Estimates from a network trained on simulations for real and hypothetical materials (not first-principles results)

With ML-r2SCAN+rVV10 with HSE06 band edges, we obtain for I4/mmm ZrH2(101) on I4/mmm Sr3Ti2O7(001), fit 2 (remark: this method failed a lab check) a barrier height Φ_Bn of 0.04 eV. Calculations on Pm-3m Na₃OCl(100) contacted by P6/mmm HfB₂(10-11) with ML-r2SCAN+rVV10 with HSE06 band edges (remark: this method failed a lab check) yield a barrier height Φ_Bn of 0.27 eV. With ML-r2SCAN+rVV10 with HSE06 band edges, we obtain for P-3m1 Sc2C(0001) on Fm-3m Li3Sb(110), fit 2 (remark: this method failed a lab check) a barrier height Φ_Bn of 0.13 eV. Calculations on P41212 Ti5Si4(001) on P63mc GaN(10-10) with ML-r2SCAN+rVV10 with HSE06 band edges (remark: this method failed a lab check) yield a barrier height Φ_Bn of 0.88 eV. With ML-r2SCAN+rVV10 with HSE06 band edges, we obtain for Pnnm NiSb2(110) on Pnna BiTaO4(010) (remark: this method failed a lab check) a barrier height Φ_Bn of 1.91 eV. With ML-r2SCAN+rVV10 with HSE06 band edges, we obtain for P-3m1 Sb2Te(0001) on P3121 AlAsO4(01-12), fit 2 (remark: this method failed a lab check) a barrier height Φ_Bn of 1.73 eV. Calculations on P-4m2 HgCdTe₂(001) [zincblende (100)] contacted by P6/mmm LaGa₂(10-12) with ML-r2SCAN+rVV10 with HSE06 band edges (remark: this method failed a lab check) yield a barrier height Φ_Bn of -0.39 eV. With ML-r2SCAN+rVV10 with HSE06 band edges, we obtain for P6₃/mmc CuAlO₂(10-10) contacted by Fm-3m Pt(111) (remark: this method failed a lab check) a barrier height Φ_Bn of 2.05 eV. With ML-r2SCAN+rVV10 with HSE06 band edges, we obtain for P42/mnm IrO2(100) on P4/nmm BaHI(001) (remark: this method failed a lab check) a barrier height Φ_Bn of 2.61 eV. Calculations on Pm-3m Mg₃NF₃(100) contacted by I4/mmm In(110) with ML-r2SCAN+rVV10 with HSE06 band edges (remark: this method failed a lab check) yield a barrier height Φ_Bn of 2.24 eV. With ML-r2SCAN+rVV10 with HSE06 band edges, we obtain for Fm-3m ScSe(100) on F-43m BAs(100), fit 3 (remark: this method failed a lab check) a barrier height Φ_Bn of 1.60 eV. With ML-r2SCAN+rVV10 with HSE06 band edges, we obtain for Pnma NaMgF₃(001) contacted by Pm-3m TaIr₃(100) (remark: this method failed a lab check) a barrier height Φ_Bn of 2.88 eV. Calculations on F-43m BeTe(100) contacted by Pm-3m NdZn(100), coincidence cell 2 with ML-r2SCAN+rVV10 with HSE06 band edges (remark: this method failed a lab check; 4f levels left out) yield a barrier height Φ_Bn of 1.14 eV. With ML-r2SCAN+rVV10 with HSE06 band edges, we obtain for P-31m CaSb₂O₆(11-20) contacted by Fm-3m ZrN(100) (remark: this method failed a lab check) a barrier height Φ_Bn of 0.65 eV. With ML-r2SCAN+rVV10 with HSE06 band edges, we obtain for I4/mmm Ba₂ZrS₄(001) contacted by P2₁3 CoSi(100) (remark: this method failed a lab check) a barrier height Φ_Bn of -0.44 eV. Calculations on Pnma Ca₂GeO₄(101) contacted by C2/m Sr₂Ru₃O₁₀(10-1) with ML-r2SCAN+rVV10 with HSE06 band edges (remark: this method failed a lab check) yield a barrier height Φ_Bn of 3.33 eV. With ML-r2SCAN+rVV10 with HSE06 band edges, we obtain for R32 Ni3Se2(10-11) on R3m KNO3(11-20) (remark: this method failed a lab check) a barrier height Φ_Bn of 1.23 eV. With ML-r2SCAN+rVV10 with HSE06 band edges, we obtain for P2₁/c La₂SiO₅(010) contacted by Imm2 Cu₂SnTe₃(121) (remark: this method failed a lab check) a barrier height Φ_Bn of 3.07 eV. Calculations on P6₃/mmc YCuO₂(11-22) contacted by Fd-3m SrPd₂(100) with ML-r2SCAN+rVV10 with HSE06 band edges (remark: this method failed a lab check) yield a barrier height Φ_Bn of 1.63 eV. With ML-r2SCAN+rVV10 with HSE06 band edges, we obtain for Fm-3m CaF₂(111) contacted by Im-3m K(100) (remark: this method failed a lab check) a barrier height Φ_Bn of 1.22 eV. Calculations on C2/c Y₂SiO₅(20-1) contacted by Pnma TiSi(001) with ML-r2SCAN+rVV10 with HSE06 band edges (remark: this method failed a lab check) yield a barrier height Φ_Bn of 2.02 eV. With ML-r2SCAN+rVV10 with HSE06 band edges, we obtain for F-43m BeS(100) contacted by P4₂/mnm MoO₂(100) (remark: this method failed a lab check) a barrier height Φ_Bn of 2.99 eV. Calculations on P4/mmm TiAl(101) on P42/nmc HfO2(101), fit 3 with ML-r2SCAN+rVV10 with HSE06 band edges (remark: this method failed a lab check) yield a barrier height Φ_Bn of 1.73 eV. With ML-r2SCAN+rVV10 with HSE06 band edges, we obtain for F-43m TiCoSb(110) contacted by Pnma PtSi(101) (remark: this method failed a lab check) a barrier height Φ_Bn of 0.58 eV.